| crystal | method | remark | average bond length d_avg [angstrom] |
|---|---|---|---|
| FeTaAlP glass (atomic ratio Fe:Ta:Al:P = 61:15:11:13) | ML-r2SCAN meta-GGA | a learned potential made the glass | 2.642 |
| Ta₂₁.₆W₄Ge₂.₈O₇₁.₆ glass | ML-r2SCAN+rVV10 | a learned potential made the glass | 1.925 |
| amorphous Mo49Co24Ta12Nb15 | ML-r2SCAN meta-GGA | a learned potential made the glass | 2.834 |
| amorphous Al67Si33 oxynitride with 5% N | ML-r2SCAN+rVV10 | a learned potential made the glass | 1.757 |